Approximate values from a learned model for materials that may not exist.

Crystal	Functional	Interface dipole [eV]
film of YTaO4(001) [P2/c] on BaCu2O2(112) [I4_1/amd]	ML-r2SCAN+rVV10	1.57
film of BiNbO4(010) [Pnna] on Ta3N5(110) [Cmcm]	ML-r2SCAN+rVV10	-1.92
film of BaF2(110) [Fm-3m] on InGaP2(001) [P-4m2] [zincblende (100)]	ML-r2SCAN+rVV10	-2.20
R-3m RbHoSe2(10-14) on P63/mmc WS2(0001)	ML-r2SCAN+rVV10	-0.22
film of NiSb2(101) [Pnnm] on Cd2GeAs4(101) [Pnma], coincidence cell 3	ML-r2SCAN+rVV10	0.20
Pm-3m PdCu3(100) on P2/c ScNbO4(010)	ML-r2SCAN+rVV10	0.74
film of ScPtSb(110) [F-43m] on GeSb2Te4(0001) [R-3m]	ML-r2SCAN+rVV10	-0.11
P4/mbm Nb3B2(110) on Pnna BiTaO4(010)	ML-r2SCAN+rVV10	1.88
Pa-3 RuS2(100) on I-42d ZnGeP2(100)	ML-r2SCAN+rVV10	0.02
film of Sb2Te2Se(0001) [R-3m] on GeTe(11-20) [R3m], coincidence cell 2	ML-r2SCAN+rVV10	-0.10
F-43m TiPtSn(110) on R-3m Bi2Se3(0001)	ML-r2SCAN+rVV10	-0.42
film of Co2FeAl(110) [Fm-3m] on RbCl(100) [Fm-3m]	ML-r2SCAN+rVV10	1.94
film of Mo2N(100) [I4_1/amd] on KLuS2(10-11) [R-3m]	ML-r2SCAN+rVV10	1.71
film of BaBiO3(001) [C2/m] on Al2O3(0001) [R-3c]	ML-r2SCAN+rVV10	-1.15
Pnma GaO2H(100) on F-43m InP(100), fit 2	ML-r2SCAN+rVV10	-0.32
Pnnm PtGe2(110) on F-43m BN(110)	ML-r2SCAN+rVV10	-0.41
film of BaNiO3(10-10) [P6_3/mmc] on CdSe(11-20) [P6_3mc]	ML-r2SCAN+rVV10	-1.98
Im-3m Cs(110) on Imma Ca3GeO(001)	ML-r2SCAN+rVV10	0.03
film of CdSe(100) [F-43m] on Ge(110) [Fd-3m]	ML-r2SCAN+rVV10	0.23
C2/m BiSe2(10-1) on Fd-3m Ge(111)	ML-r2SCAN+rVV10	0.11
P21/m HfSe3(001) on I41/a BaMoO4(112), fit 2	ML-r2SCAN+rVV10	-0.20
film of V2AlC(0001) [P6_3/mmc] on Bi2Te3(0001) [R-3m]	ML-r2SCAN+rVV10	0.44
Fm-3m AgCl(110) on C2221 BaNb2O6(010)	ML-r2SCAN+rVV10	0.77
film of Cs2HgO2(101) [I4/mmm] on HfO2(001) [P4_2/nmc]	ML-r2SCAN+rVV10	-0.92
Fm-3m Al(100) on R-3m RbErS2(0001)	ML-r2SCAN+rVV10	2.62
Fm-3m Ac(100) on I4/mmm Sr3Ti2O7(001)	ML-r2SCAN+rVV10	1.32
film of PrBr3(10-10) [P6_3/m] on RbSmO2(10-14) [R-3m], coincidence cell 2	ML-r2SCAN+rVV10	1.08
film of Sr2NI(11-20) [R-3m] on BeAl2O4(100) [Pnma]	ML-r2SCAN+rVV10	-0.60
film of ZnO(10-10) [P6_3mc] on GaSb(110) [F-43m]	ML-r2SCAN+rVV10	0.15
film of CaAg(010) [Cmcm] on SiO2(001) [P4_12_12], coincidence cell 2	ML-r2SCAN+rVV10	-3.15
film of Ac(111) [Fm-3m] on BaSnO3(100) [Pm-3m]	ML-r2SCAN+rVV10	-0.10
I4/mcm KN3(100) on F-43m CdSe(111)A	ML-r2SCAN+rVV10	-0.76